Surrogate-model predictions

- AgCd₂GaS₄(100) with a NbAs(001) overlayer: ML-estimated r2SCAN+rVV10 (remark: this method failed a lab check: work of separation) work of separation 2.75 J/m²
- RbNdSe₂(10-14) with a WSi₂(001) overlayer: ML-estimated r2SCAN+rVV10 (remark: this method failed a lab check: work of separation) work of separation 0.94 J/m²
- cubic CsPbBr₃(110) with a Mo₃Ge(110) overlayer: ML-estimated r2SCAN+rVV10 (remark: this method failed a lab check: work of separation) work of separation 1.62 J/m²
- LiCl(100) with a MgI₂(01-11) overlayer: ML-estimated r2SCAN+rVV10 work of separation 0.22 J/m²
- Ti₂InN(0001) with a Ca(111) overlayer: ML-estimated r2SCAN+rVV10 work of separation 2.23 J/m²
- BiO₂(11-1) with a V(110) overlayer: ML-estimated r2SCAN+rVV10 (remark: this method failed a lab check: work of separation) work of separation 5.71 J/m²
- I-4 Cu2ZnSnS4(100) on F-43m AlP(100): ML-estimated r2SCAN+rVV10 work of separation 3.22 J/m²
- Ti₃Al(10-10) with a Sn(101) overlayer: ML-estimated r2SCAN+rVV10 work of separation 2.92 J/m²
- I4/mcm Ta5Ge3(110) on P-3m1 CaZn2As2(0001): ML-estimated r2SCAN+rVV10 (remark: this method failed a lab check: work of separation) work of separation 2.21 J/m²
- TiTc(100) with a FePd(001) overlayer: ML-estimated r2SCAN+rVV10 work of separation 5.97 J/m²
- MgF₂(100) with a KLaS₂(10-14) overlayer: ML-estimated r2SCAN+rVV10 work of separation 0.38 J/m²
- AgMg(110)/4H-type SiC(11−20): ML-estimated r2SCAN+rVV10 (remark: this method failed its lab check) work of separation 2.02 J/m²
- Al(001) on Si-ended La2SiO5(010) (X1 oxyorthosilicate structure): ML-estimated r2SCAN+rVV10 (remark: this method failed a lab check: a work of adhesion's change between two substrates) work of separation 0.95 J/m²
- rhombohedral GeTe(11-20) with a NaHoS₂(10-11) overlayer: ML-estimated r2SCAN+rVV10 work of separation 0.53 J/m²
- LaSeF(0001) with a rhombohedral Al₂O₃(0001) overlayer: ML-estimated r2SCAN+rVV10 work of separation 1.45 J/m²
- trigonal La₂O₃(01-11) with an YB₄(100) overlayer: ML-estimated r2SCAN+rVV10 (remark: this method failed a lab check: work of separation) work of separation 1.49 J/m²